Estimates, from a fitted model

For each compound: ML-estimated stiffness coefficient C12 [GPa]; ML-estimated volume modulus [GPa]; ML-estimated thermal expansion coefficient [10⁻⁶/K]
Mn4OGa6Ge6, 51 81 15.6
Zn0.4Cu2.6O4, 124 162 8.0
MnNi2Au, 134 150 13.6
Ba2.43Co0.47Sr0.036Ca0.084Al1.98Si3O12, 64 96 8.7
MgSrC2O6, 66 83 15.6
Gd2Pd2S7, 43.3 74 10.4
Si0.1Pt0.9, 207 274 9.5
CaHF, 38.5 62 19.5